Machine-learning estimates, not calculations

crystal  functional  work of separation [J/m2]
Ti₂O(101̄0) with a TaO₂(101) overlayer  ML-predicted r²SCAN+rVV10  3.9